A fitted model's guesses (not simulated directly):

FeNiSn [F-43m] by ML-r²SCAN → K<sub>0</sub> 126 GPa
TaV2O6 [P1], at 300 K by ML-r²SCAN+U → monoisotopic lattice thermal conductivity 9.5 W/mK
LiTlSe [Pnma], (1 0 0) slab by ML-r²SCAN → E<sub>surf</sub> 0.19 J/m^2
monolayer α-In<sub>2</sub>Se<sub>3</sub> (octahedral In down) contacted by As(01-12) by ML-r²SCAN+rVV10 → work of adhesion W<sub>adh</sub> for rigid separation 0.35 J/m^2
SrZr0.5Hf0.5O3/KTaO3 on Ba0.5Pb0.5TiO3(001) by an ML model of a dielectric-dependent hybrid + spin-orbit coupling (remark: this method failed a lab check) → valence band offset E<sub>v</sub>(SrZr<sub>0.5</sub>Hf<sub>0.5</sub>O<sub>3</sub>) − E<sub>v</sub>(KTaO<sub>3</sub>) -0.20 eV
CrSc<sub>10</sub>VAsTe<sub>15</sub> [Pm], (1 0 1) slab by ML-r²SCAN → energy of nitrogen adsorption with the regularized-restored SCAN (r²SCAN) functional -0.54 eV
Sr<sub>3</sub>As<sub>4</sub>(110) on Cs<sub>2</sub>SnCl<sub>6</sub>(100) by ML-r²SCAN+rVV10 (remark: this method failed a lab check) → work of separation (WoS) 0.31 J/m^2
Sc<sub>4</sub>Co<sub>3</sub>Zr [Im-3m], (2 1 1) slab by ML-r²SCAN → electron work function 3.32 eV
GaAs<sub>1−x</sub>P<sub>x</sub> (x = 0.875)/In<sub>x</sub>Al<sub>1−x</sub>P (x = 0.5) heterostructure, (001) orientation, at the in-plane lattice constant of GaAs by ML-HSE06 + spin-orbit coupling (remark: this method failed a lab check) → conduction band offset E<sub>c</sub>(In<sub>0.5</sub>Al<sub>0.5</sub>P) − E<sub>c</sub>(GaAs<sub>0.125</sub>P<sub>0.875</sub>) 0.05 eV
Ba<sub>3</sub>ScU<sub>2</sub>O<sub>9</sub> [Cm] by ML-r²SCAN+U → modulus of elasticity in shear 60 GPa
Th<sub>2</sub>Cu [I4/mcm] by ML-r²SCAN → modulus of elasticity in shear 25.1 GPa
SrHfGe<sub>2</sub>O<sub>7</sub> [C2] by ML-HSE → estimated bandgap 5.73 eV
SiO<sub>2</sub>–CrW interface by ML-r²SCAN (remark: a learned potential made the glass) → work of adhesion W<sub>ad</sub> for rigid separation 1.91 J/m^2
Ba<sub>2</sub>SiSe<sub>4</sub> [P2<sub>1</sub>/m], Cl<sub>Se</sub> by ML-r²SCAN+rVV10 with HSE06 band edges (remark: further charges may be stable) → (0/-) acceptor level above the valence band 2.07 eV
C<sub>20</sub>H<sub>14</sub>O<sub>2</sub> [P-1], V<sub>H</sub> by ML-HSE (remark: further charges may be stable) → (0/-) acceptor level above the valence band 3.16 eV
InVO<sub>4</sub>(010) on trigonal SiO<sub>2</sub>(10-10) by ML-r²SCAN+rVV10 (remark: this method failed a lab check) → work of separation (WoS) 2.80 J/m^2
a-Si<sub>0.75</sub>Al<sub>0.25</sub>O<sub>0.61</sub>N<sub>0.84</sub> by ML-r²SCAN with HSE06's shift (remark: a learned potential made the glass; this method failed a lab check) → estimated band gap energy by the Tauc method 5.05 eV
monolayer PtTe<sub>2</sub> contacted by ZrN(100) by ML-r²SCAN+rVV10 → work of adhesion W<sub>adh</sub> for rigid separation 1.38 J/m^2
Al3HfMo6C12 [P312] by ML-r²SCAN → modulus of elasticity in shear 182 GPa
CsCa<sub>3</sub>I<sub>6</sub> [P2<sub>1</sub>/m] by ML-r²SCAN+rVV10 → K<sub>0</sub> 16.5 GPa
Ni alloyed with Re (T = 550 K) by ML-r²SCAN → ΔG<sub>seg</sub> at grain boundaries -0.15 eV
ZrO<sub>2</sub>–Co<sub>3</sub>Ga interface, with 7 interfacial O atoms per nm² by ML-r²SCAN (remark: a learned potential made the glass) → work of adhesion W<sub>ad</sub> for rigid separation 2.68 J/m^2
Tl<sub>2</sub>Ca<sub>2</sub>O<sub>5</sub> [Fmm2], thallium interstitial migration, ion charge: 2, path: the easiest by ML-HSE06 on a learned potential's paths → migration energy ΔE<sub>m</sub> 0.41 eV
BaCa2Sc3Ag3Se9 [Pm-3m] by ML-r²SCAN (remark: without LO-TO splitting) → top zone-centre optical mode 258 cm^-1